All results below come from a machine-learned surrogate that estimates what the named method would give; none is a calculation or measurement. Some random noise has been added.

Question: For the first-neighbour pair formed by Hf occupying one Si site and an extra Ag atom between lattice sites in Si (remark: all defects neutral), what is the pairwise binding energy in surrogate HSE06? Answer: about 2.1 eV.
Checked the surrogate HSE06 pair binding energy (neutral charge states, negative if unbound) for substitutional Bi on the Si site and interstitial Co side by side in SiGe (F-43m) and got about 0.18 eV.
Result for the 1NN complex of Fe occupying one Ge site with one S atom in an interstitial position in SiGe (F-43m), surrogate HSE06 level, binding energy (energy released when two neutral defects form a neutral pair): 0.9 eV.
The pair stabilization energy (energy saved by combining two neutral defects into a neutral complex) obtained with surrogate HSE06 for the nearest-neighbour pair of a substitutional F atom and an interstitial Ni atom in silicon is about 2.33 eV.
The predicted overall cluster binding energy (all species neutral, positive when more stable than the fully separated parts) for the SnAl3V cluster in Ge, using surrogate HSE06, is 2.44 eV.
The surrogate HSE06 data give the binding energy (neutral pair relative to its separate neutral parts, positive if bound) for a single Cr interstitial with one Sb atom in place of a host Si atom as its nearest neighbour in SiGe as about 0.0 eV.
The surrogate HSE06 prediction for the binding energy (neutral pair relative to its separate neutral parts, positive if bound) of the first-neighbour pair formed by the Cr-on-Si substitution and the Sb-on-Ge substitution in SiGe is about 1.43 eV.
Applied to substitutional Re on the Ge site as a nearest neighbour of interstitial Hf in SiGe, ordered as zinc blende (the real alloy is random) (remark: all defects neutral), surrogate HSE06 gives the defect-pair binding energy as 1.89 eV.
Property: binding energy (separated minus paired, all defects neutral); system: a pair of adjacent defects in germanium comprising the Zr_i defect and the As-on-Ge substitution; surrogate HSE06 value: 0.7 eV.
With the surrogate HSE06 functional, the attachment energy (one extra neutral interstitial joining a neutral cluster, positive if bound) for an interstitial Ti atom attached to a vacancy whose nearest neighbours include three Ga in Si works out to 1.9 eV.
